Estimates, from a fitted model

ML-estimated refraction index:
barium cerium niobate: 2.1
Rb2MgCoPtF10: 1.5
AlRuF6: 1.6
Ga12Bi6WS29: 2.8
KBe4SbO7: 1.7
Cd2(TeO3)F2: 1.9
Sn0.7Co0.3O2 (No. 136): 2.3
EuH7NClO7: 1.6
RbYSi2O6: 1.6
Mn0.98Co0.01Sn0.97Sc0.038Er0.002B2O6: 1.8
Sb2S6Pb: 3.4
N2H12CuF4O2: 1.5
Bi2Au1.5B3.5F21: 1.5
LuTa0.9Nb0.1O4: 2.1
Na3TlIn16S26: 2.6
Cd0.6Zn0.4Sb: 4.5